Values estimated by a neural network for materials that may not exist:

Crystal  Symmetry  Method  Result
rhodium rhenium sulfide (Rh2Re3S12)  P-3m1  ML-DFT-r2SCAN  largest atomic magnetic moment 0.27 Bohr magnetons
lithium hexafluoroniobate  R-3  ML-DFT-r2SCAN  Fröhlich coupling constant α for holes 15
intermetallic In5ZnAl  Cmcm  ML-DFT-r2SCAN  optical reflectivity R at 450 nm 87 %
B1 Nb2 Sb3 Sc3 Tc4  P-3m1  ML-DFT-r2SCAN  density of states at the Fermi level 0.43 per eV per atom